Surrogate-model predictions for possibly hypothetical materials (not calculations).

When yttrium niobium oxide glass (Y0.89Nb0.11O1.61) is calculated with ML-r²SCAN+rVV10 (remark: a learned potential made the glass), the mass per unit volume is 5.15 g/cm3.
We ran ML-r²SCAN+rVV10 on amorphous Ge56Te23Se21 (remark: a learned potential made the glass) and found that its mass per unit volume is 5.20 g/cm3.